Estimates, from a fitted model

ML-estimated elastic constant C44 [GPa]
OsPS6Sc: 16.6
tin bismuth hydride (Sn2Bi3H17): 8.5
F5K3N2Zr2: 28.8
rubidium silver bismuth chloride: 7.9
IK4LiO9Se: 20.2
magnesium zirconium fluoride (MgZr2F10): 29.9
Fe-Ni compound Fe1.05Ni2.95: 122
CsF5HLiMn: 16.3
Bi2Mn3O12Sn3: 61
rubidium cesium chloride (Rb0.75Cs0.25Cl): 4.93
Se0.97Fe0.03: 14.9
Lu7O20P3Sr2: 64
Al3Sb: 26.8
Al0.5Pt3.5 (Pm-3m): 93
AgKO10SSi3: 18.7
La0.25Ti0.75C0.91: 112
Sr-Mg-Ga compound SrMg1.54Ga0.46: 21.5
lead magnesium tantalum oxide (Pb3MgTa2O9): 76
Mo-Ta-V compound MoTaV: 57
Sr-Ag compound Sr2Ag: 8.5
Fe-Pd-Rh compound FePdRh: 99
CsKWO4: 8.9
aluminum monosulfide: 10.4
vanadium iron silicide (V2FeSi): 125
Co-Ir compound Co0.7Ir0.3: 135
Zr(TeO4)2: 100
Ge5S6: 21.7
Ti2In2O7: 84
Cl6SiZn: 6.4
W-Nb-V compound WNbV: 59
thallium iron molybdenum oxide (Tl4Fe2Mo4O19): 17.5
Bi0.07Pb0.93: 13.1